Within ML-r2SCAN, AlLa3C3 (P21, no. 4) is found to have a mean interband ε2 from 800 to 2500 nm of 22.2.